Output of a DFT surrogate (not calculations)

We ran ML-DFT-r2SCAN on ZnInHfN3 in Pm and found that its cohesive energy (E_coh) is 4.87 eV/atom.
When Mo2Ga3 in P4/mbm is calculated with ML-DFT-r2SCAN, the cohesive energy (E_coh) is 3.96 eV/atom.